Estimates for ideal, clean interfaces

compound  theory  remark  work of separation [J m-2]
Fm-3m Th(100) on Pm-3m HoTl(100)  ML-predicted r2SCAN+rVV10  -  2.35
Zn2V2O7(110) covered by TiB2(0001)  ML-predicted r2SCAN+rVV10  this method failed a lab check: work of separation  4.29
MgMoN2(10-12) covered by BaZnO2(01-12)  ML-predicted r2SCAN+rVV10  -  1.58
PdP2O6(010) covered by SiSe2(010)  ML-predicted r2SCAN+rVV10  -  0.2
Pb2ZrTiO6(100) [perovskite (110)] covered by SrMg(100)  ML-predicted r2SCAN+rVV10  this method failed a lab check: work of separation  2.29
Fd-3m LiGa(111) on F-43m ZnTe(111)B  ML-predicted r2SCAN+rVV10  this method failed a lab check: work of separation  0.9
CaF2(110) covered by Sr2NI(10-11)  ML-predicted r2SCAN+rVV10  -  0.45
Ca2Nb2O7(110) covered by Nb3Te(110)  ML-predicted r2SCAN+rVV10  this method failed a lab check: work of separation  2.23
Ru7B3(10-10) covered by LaRh(010)  ML-predicted r2SCAN+rVV10  -  2.88
NaI(100) covered by NbP(001)  ML-predicted r2SCAN+rVV10  this method failed a lab check: work of separation  0.8
MgO(100) covered by LuS(100)  ML-predicted r2SCAN+rVV10  this method failed a lab check: work of separation  0.45
Pnma SrCaGe(100) on P-3m1 SrMg2Sb2(10-11)  ML-predicted r2SCAN+rVV10  -  0.9
Cu3Au(111) on Mo2N(001) (anti-anatase structure)  ML-predicted r2SCAN+rVV10  this method has passed no lab check, and failed one on pairs that react  2.94
W2C(111)–CuZn(110) interface  ML-predicted r2SCAN+rVV10  this method has passed no lab check, and failed one on pairs that react  3
Pn-3m SiC2N4(110) on Fm-3m LiBr(110)  ML-predicted r2SCAN+rVV10  -  0.59
I4/mcm V5Si3(100) on Fm-3m NbN(100)  ML-predicted r2SCAN+rVV10  -  3.13